Rough figures, taken from calculations and perturbed at random

HfO2 (space group Pca21), nearest-neighbor pair of interstitial O and Ti in place of one Hf atom / approximate HSE06 / complex binding energy with E_F at mid-gap: 0.36 eV
monoclinic ZrO2 (space group P21/c), Mg on Zr's site next to Nb on Zr's site / approximate HSE06 / energy of the -2/-3 transition above the valence band top: 4.5 eV
rutile TiO2, interstitial Cu in the +2 charge state, unpaired electrons: 1 / approximate r2SCAN / activation energy for migration (along [0 0 1]): 0.28 eV
alpha-quartz SiO2 (space group P3221), interstitial K and Ga occupying one Si site on neighbouring sites / approximate HSE06 / association energy for Ga_Si(0) + K_i(+1) → Ga_Si–K_i(+1): 0.34 eV